Source of all values: a machine-learned model estimating the named method's output, not calculations or measurements. Some random noise has been added.

We consider Sb substituting for Ge at the a-Ga$_{2}$O$_{3}$/Ge(001) interface (remark: an idealized interface; a learned potential made the glass), for which the surrogate r²SCAN solute segregation energy (energy with the dopant at its preferred interface site less that with it in the semiconductor) is about -0.7 eV.
Applied to Ba(110) bonded to Ta$_{2}$Si(112) (CuAl2 structure) with 4.6e14 C atoms per square centimetre in between (remark: this method has passed no lab check, and failed one on pairs that react), surrogate r²SCAN+rVV10 gives the relaxed work of separation (cost per unit area of detaching the film, with the impurity on the more favourable face) as 2.45 J/m^2.
Result for diamond-cubic Ge (Fd-3m) containing the Cr interstitial attached to a single Te3V defect, surrogate HSE level, trapping energy (energy released when the neutral cluster binds one more neutral interstitial): 1.30 eV.
Surrogate r²SCAN+rVV10 puts the relaxed work of separation (cost per unit area of detaching the film, with the impurity on the more favourable face) for Mo(110)/Co-terminated CoSi(111) (FeSi structure) with N at a coverage of 0.14 ML between film and substrate (remark: this method has passed no lab check, and failed one on pairs that react) at 3.9 J/m^2.
In the surrogate r²SCAN description of TiN(001) bonded to LiTaO$_{3}$(11$\bar{2}$0) (lithium niobate structure) with an amount of Mn equivalent to 0.61 ML in between (remark: not checked against measurements), the relaxed film-substrate work of separation is 1.97 J/m^2.
Method: surrogate r²SCAN; property: segregation energy (best interface site versus semiconductor bulk, negative values favour pile-up); structure: the ReSi (relaxed from COD 4124670)/Si(111) heterointerface hosting a substitutional Te atom (remark: an idealized interface); value: -0.94 eV.
Note that the surrogate r²SCAN relaxed separation work (lower of the values for leaving the impurity on the film or on the substrate) for a layer of Bi(0001) on a substrate of Ti-terminated TiB$_{2}$(0001) (aluminium diboride structure) with 11.8 atoms of C per square nanometre sandwiched between them (remark: not checked against measurements) is 0.4 J/m^2.
System: Pd incorporated on the Zn sublattice paired with an interstitial B atom (Pd_Zn–B_i) in cubic zinc sulfide; functional: surrogate HSE; binding energy (positive if they attract) (between neutral defects): 3.6 eV.
The short answer is that the surrogate HSE binding energy E$_b$ for neutral pair from neutral constituents (energy released on pairing) for the Mn$_\text{Ge}$–Pt$_\text{Ge}$ pair in diamond-cubic germanium is 0.9 eV.
